Surrogate-model predictions

B13C2 (01-12) (R-3m) with a Cu3Ge (001) (Pmmn) overlayer | ML-estimated r2SCAN+rVV10 | work of separation 2.94 J/m²
KMgF3 (110) (Pm-3m) with a LiH (100) (Fm-3m) overlayer | ML-estimated r2SCAN+rVV10 | work of separation 0.45 J/m²